Output of a DFT surrogate:

[an ML model of a learned potential] amorphous S0.45Se0.23As0.13Ge0.12Si0.07: ρ_mass = 2.87 g cm⁻³
[an ML model of a learned potential] amorphous Si37Mg36Mn27 oxynitride with 25% N: ρ_mass = 3.21 g cm⁻³
[an ML model of a learned potential] amorphous Si74Mg26 oxide: ρ_mass = 2.35 g cm⁻³
[an ML model of a learned potential] amorphous Ge0.79Sb0.11Ga0.1: ρ_mass = 5.01 g cm⁻³
[an ML model of a learned potential] amorphous Al0.56Si0.38Ti0.06O1.72: ρ_mass = 2.60 g cm⁻³
[an ML model of a learned potential] amorphous Se0.42Ge0.34S0.13As0.11: ρ_mass = 4.13 g cm⁻³
[an ML model of a learned potential] amorphous Se0.66Sb0.34: ρ_mass = 5.18 g cm⁻³
[an ML model of a learned potential] amorphous Al0.62Ta0.38O1.88: ρ_mass = 5.08 g cm⁻³
[an ML model of a learned potential] amorphous S0.42Sb0.21Ga0.19Ge0.18: ρ_mass = 4.25 g cm⁻³
[an ML model of a learned potential] amorphous silicon aluminum lanthanum scandium oxynitride (Al/(Si+Al+La+Sc) = 0.34, La/(Si+Al+La+Sc) = 0.1, Sc/(Si+Al+La+Sc) = 0.06, N/(N+O) = 0.06): ρ_mass = 3.03 g cm⁻³
[an ML model of a learned potential] amorphous Eu55Be35Y10 oxynitride with 26% N: ρ_mass = 4.71 g cm⁻³
[an ML model of a learned potential] amorphous S74Sc26 oxynitride with 19% N: ρ_mass = 3.20 g cm⁻³
[an ML model of a learned potential] amorphous Ge0.53Te0.47: ρ_mass = 5.37 g cm⁻³
[an ML model of a learned potential] amorphous yttrium silicon aluminum oxynitride (Si/(Y+Si+Al) = 0.29, Al/(Y+Si+Al) = 0.25, N/(N+O) = 0.21): ρ_mass = 4.05 g cm⁻³
[an ML model of a learned potential] amorphous Si38As11Ge36Ga15: ρ_mass = 4.41 g cm⁻³
[an ML model of a learned potential] amorphous Si49Sr29Ta22 oxynitride with 7% N: ρ_mass = 4.33 g cm⁻³
[an ML model of a learned potential] amorphous scandium strontium silicon oxynitride (Sr/(Sc+Sr+Si) = 0.38, Si/(Sc+Sr+Si) = 0.23, N/(N+O) = 0.32): ρ_mass = 3.87 g cm⁻³
[an ML model of a learned potential] amorphous Y0.5Si0.35Al0.15O1.68: ρ_mass = 3.96 g cm⁻³
[an ML model of a learned potential] amorphous silicon tantalum oxynitride (Ta/(Si+Ta) = 0.09, N/(N+O) = 0.4): ρ_mass = 3.21 g cm⁻³
[an ML model of a learned potential] amorphous Te0.48Se0.28Sb0.13Ge0.11: ρ_mass = 5.22 g cm⁻³
[an ML model of a learned potential] amorphous Sb77Al23 oxide: ρ_mass = 4.20 g cm⁻³
[an ML model of a learned potential] amorphous Mg51Si39Ta10 oxynitride with 35% N: ρ_mass = 3.64 g cm⁻³
[an ML model of a learned potential] amorphous Si23Ge12Se45Te20: ρ_mass = 3.74 g cm⁻³
[an ML model of a learned potential] amorphous Si52Ta22Y22Ti4 oxynitride with 30% N: ρ_mass = 4.63 g cm⁻³
[an ML model of a learned potential] amorphous Y0.46Si0.39Mg0.15O1.62: ρ_mass = 3.93 g cm⁻³
[an ML model of a learned potential] amorphous Si0.78Sr0.2La0.02O1.79: ρ_mass = 2.79 g cm⁻³
[an ML model of a learned potential] amorphous Te0.5Se0.32As0.13Ge0.05: ρ_mass = 5.05 g cm⁻³
[an ML model of a learned potential] amorphous Te0.64As0.18Sb0.14Si0.04: ρ_mass = 5.60 g cm⁻³
[an ML model of a learned potential] amorphous Si0.74Sr0.26O1.74: ρ_mass = 2.86 g cm⁻³
[an ML model of a learned potential] amorphous silicon scandium oxynitride (Sc/(Si+Sc) = 0.09, N/(N+O) = 0.28): ρ_mass = 2.60 g cm⁻³
[an ML model of a learned potential] amorphous Si0.63Al0.22Y0.15O1.81: ρ_mass = 2.75 g cm⁻³
[an ML model of a learned potential] amorphous Ge0.39As0.26S0.24Ga0.11: ρ_mass = 4.34 g cm⁻³